Estimates, from a fitted model

Columns: ML-estimated Debye temperature Θ_D [kelvin]; ML-estimated formation enthalpy [eV/atom]; ML-estimated melting point [K]; ML-estimated thermal conductivity λ [W/mK]
Na₄H₁₄C₂S₃.₈₄Se₀.₁₆O₁₇ | 352 -1.3 552 1.0
Ho₃Al intermetallic | 202 -0.30 1419 7.7
yttrium manganese phosphide Y₃MnP₇ | 421 -1.1 1600 3.1
Br₂Mn₂O₅Os₂ | 229 -1.3 1229 3.1
GaBi₂ intermetallic | 127 -0.08 470 13
Mo₅Si₂.₈₈Ge₀.₁₂ | 583 -0.39 2398 16
gallium telluride Ga₄Te₃ | 215 -0.40 876 1.8
LaNi₂Sn₂ intermetallic | 250 -0.59 1526 18
Be2SnSiAs4 (I-4) | 387 -0.23 1404 16
hafnium vanadium oxide Hf₄V₂O | 251 -0.9 1948 4.9
B₃Ir₇ | 295 -0.17 1805 14
YCoSi3 | 488 -0.65 1560 21
BaSc₄ intermetallic | 238 -0.04 1343 4.4
Co₁.₈₈Ni₀.₁₂Zn₁₁ intermetallic | 351 -0.12 950 35
La₄MgRh intermetallic | 164 -0.38 973 0.73
copper zinc indium telluride Cu₀.₉Zn₀.₁InTe₂ | 195 -0.34 1062 2.9